Estimates, from a fitted model

# ML-estimated thermal conductivity k [W/(cm K)]; ML-estimated volume per atom [Å³]; ML-estimated bulk modulus [gigapascals]; ML-estimated Debye temperature [K]; ML-estimated H_V [gigapascals]
SbAsP2S6 | 0.011, 23.9, 18, 210, 1.0
Mn3InGe | 0.070, 15.61, 90, 320, 4.6
Dy2Rb3Br9 | 0.0057, 35.4, 15, 130, 0.47
Al10Pb6S21 | 0.012, 23.3, 33, 240, 1.8
W2Gd | 0.18, 19.89, 160, 250, 5.8
Zn0.09Cd0.91Te | 0.027, 32.8, 42, 160, 0.72
KAg5Te3 (space group P42/mnm) | 0.0021, 26.0, 37, 140, 0.58
NaTe2 | 0.0077, 32.4, 19, 150, 0.9
AgGaSO | 0.012, 17.23, 68, 250, 2.9
PdLi2O3 | 0.056, 9.02, 110, 480, 5.8
CoDy2Ge2CSe2 | 0.054, 18.43, 90, 270, 3.5
Zn4TeO7 | 0.041, 11.23, 150, 420, 6.7
Gd6CaGe6TeO25 | 0.029, 13.13, 140, 420, 7.7
MgBa2As2 | 0.010, 31.7, 37, 210, 2.7
Cr0.6Sr0.4F2 | 0.023, 14.42, 62, 340, 3.2
Bi2Zn2Ba | 0.015, 29.6, 43, 180, 1.5